A fitted model's guesses for real and hypothetical materials (not simulated directly)

Task: estimate the ML-r2SCAN+rVV10 result for amorphous 54.7SnO2·29.1MgO·8.7In2O3·7.6Ga2O3 (remark: a learned potential made the glass).
Answer: gravimetric density 5.87 g/cm^3

Task: estimate the ML-r2SCAN+rVV10 result for a-Si0.72Y0.28O1.132N0.485 (remark: a learned potential made the glass).
Answer: gravimetric density 3.45 g/cm^3

Q: What does ML-r2SCAN+rVV10 give for amorphous 48.5Al2O3·46.2BaO·5.4B2O3 (remark: a learned potential made the glass)?
A: The gravimetric density is 3.83 g/cm^3.

Task: estimate the ML-r2SCAN+rVV10 result for amorphous 63.8In2O3·8.6Ga2O3·13.8SnO2·13.8ZnO (remark: a learned potential made the glass).
Answer: gravimetric density 6.67 g/cm^3